Estimated by a model fitted to DFT

diamond, complex of F occupying one C site and P at a site normally held by C at nearest-neighbour separation | ML-HSE06 (remark: shallow levels aren't counted) | charge transition level (+2/+1) below the conduction band minimum 4.39 eV
4H-SiC in P63mc, Al on the C sublattice paired with B on the Si sublattice at nearest-neighbour distance | ML-HSE06 (remark: shallow levels aren't counted) | transition level below conduction band (0/-1) 1.6 eV